Machine-learning estimates, not calculations

With ML-r2SCAN+rVV10, we obtain for Ir(111)/BaAgSb(10-10) (remark: this method failed a lab check: work of separation) an interface separation energy of 1.75 J m-2.
Calculations on the interface between Mg(0001) and Ti-terminated Ti2SnC(0001) (211 MAX structure) with ML-r2SCAN+rVV10 (remark: this method has passed no lab check, and failed one on pairs that react) yield a work of interfacial separation per unit area of 2.56 J m-2.
With ML-r2SCAN+rVV10, we obtain for Fd-3m Bi2Ir2O7(110) on P21/c La2SiO5(100) (remark: this method failed a lab check: work of separation) an interface separation energy of 1.08 J m-2.
With ML-r2SCAN+rVV10, we obtain for SrGeTeO6(11-20)/tetragonal GeO2(101) an interface separation energy of 1.38 J m-2.
Calculations on NaHF2(01-12)/TiCoSb(110) with ML-r2SCAN+rVV10 yield an interface separation energy of 0.5 J m-2.
With ML-r2SCAN+rVV10, we obtain for Ta(110) on Y2Si2O7(111) (thortveitite structure) (remark: this method failed a lab check: a work of adhesion's change between two substrates) a work of interfacial separation per unit area of 1.44 J m-2.
With ML-r2SCAN+rVV10, we obtain for cubic GeTe(110)/TlCl(100) an interface separation energy of 0.25 J m-2.
Calculations on IrO2(100)/PtCoO2(01-12) with ML-r2SCAN+rVV10 yield an interface separation energy of 1.99 J m-2.
Calculations on P6/mmm La10Si8O3(10-10) on Pm-3m TbZn(100) with ML-r2SCAN+rVV10 yield an interface separation energy of 2.12 J m-2.
With ML-r2SCAN+rVV10, we obtain for rhombohedral MoS2(0001)/SrCl2(111) an interface separation energy of 0.21 J m-2.
With ML-r2SCAN+rVV10, we obtain for the interface between Sr(111) and N-terminated Ti3AlN(111) (antiperovskite structure) (remark: this method has passed no lab check, and failed one on pairs that react) a work of interfacial separation per unit area of 1.83 J m-2.
Calculations on BAs(110)/BaHCl(001) with ML-r2SCAN+rVV10 yield an interface separation energy of 0.25 J m-2.